Estimates, from a fitted model

Columns: ML-estimated shear modulus [GPa]; ML-estimated bulk modulus [gigapascals]; ML-estimated average atomic volume [Å³]; ML-estimated coefficient of linear thermal expansion [10⁻⁶/K]
Sc2Se3, 33.8 56 24 12.2
Ag4CuO11S2Sn, 18.5 62 13.3 12.2
TiV2 (Fd-3m), 31.7 140 15.3 8.2
Rb0.08K0.92F, 15.8 31 19.6 33.4
BPCl6, 3.88 6.9 27 32.6
TaVCr2O8, 84 130 11.4 5.5
Ti2Ga19Co6 (C2/m), 67 110 15.1 14.0
SbH5, 4.30 5.2 15.3 31.0
FeSb0.94Tl0.06Rh2, 61 190 14.9 12.3
TbMn5, 54 90 15.7 18.7
Li2PdO3 (C2/c), 56 110 9.0 16.7
Cs0.96K0.04SrF3, 21.2 42 21 24.7
SeF4, 7.0 11 15.7 35.9
ZrAu2, 45.9 160 18.3 11.0
Ba0.92Ni4Sb5.2Sn6.8, 43.2 80 23 13.9
ReTe2 (rhenium ditelluride), 27.1 43 25 10.2
Ti3Fe1.02Mn0.08C1.8, 98 190 12.0 9.1
CGe0.33Si0.67, 183 210 10.9 2.8
Ir0.98Re0.02, 221 350 14.2 6.4
Na0.98Cs0.02I, 8.3 16 35 45.8
VGa3, 81 110 15.1 13.2
Ti0.96V0.168Cr0.042Si1.83, 118 150 14.1 11.1
Al0.8Pt5.688N0.632Mo0.88, 92 260 14.3 9.1
Hf3P4, 74 130 17.4 8.9